Estimated by a model fitted to DFT

Compound; Method; Remark; Work of separation W_sep [J/m2]
Fm-3m Cu(111) deposited on I4/m Nb5Se4(100); surrogate r²SCAN+rVV10; -; 0.96
Fm-3m TaN(100) deposited on I4/mmm MoSi2(110); surrogate r²SCAN+rVV10; -; 2.99
Fm-3m LuS(100) deposited on P63/mmc Nd(0001); surrogate r²SCAN+rVV10; -; 1.38
Fm-3m Xe(110) deposited on R-3m RbLuO2(10-14); surrogate r²SCAN+rVV10; -; 0.19
Bi(0001)/TiSi(001) (FeB structure) interface; surrogate r²SCAN+rVV10; this method has passed no lab check, and failed one on pairs that react; 0.95
R-3m PtTe(0001) deposited on Fd-3m Ti2C(111); surrogate r²SCAN+rVV10; -; 2.79
P4/mmm BaNb4O6(001) deposited on Fm-3m AgBr(100); surrogate r²SCAN+rVV10; this method failed a lab check: work of separation; 0.96
P4/mbm Nb3Si2(110) on P63/mmc RhTe(10-10); surrogate r²SCAN+rVV10; -; 3.02
Pmmn TaNi3(010) on Fm-3m InTe(100); surrogate r²SCAN+rVV10; -; 2.81
P-6m2 WC(10-11) deposited on Cmcm TaB(111); surrogate r²SCAN+rVV10; -; 5.7
Pm-3m FeRh(110) deposited on P4/mbm RbAlF4(001); surrogate r²SCAN+rVV10; this method failed a lab check: work of separation; 0.19
P-6m2 MoC(11-20) deposited on R-3c LaCuO3(11-20); surrogate r²SCAN+rVV10; -; 3.87
I41md NbAs(101) deposited on R-3m NaYS2(10-11); surrogate r²SCAN+rVV10; this method failed a lab check: work of separation; 1
Fm-3m TiN(100) on R-3m AgScO2(01-12); surrogate r²SCAN+rVV10; this method failed a lab check: work of separation; 1.24
Pnma Nb2C(100) deposited on I4/m Ba2CaWO6(001); surrogate r²SCAN+rVV10; this method failed a lab check: work of separation; 2.08
P6/mmm YCo5(0001) deposited on C2/m CuAl(10-1); surrogate r²SCAN+rVV10; -; 3.97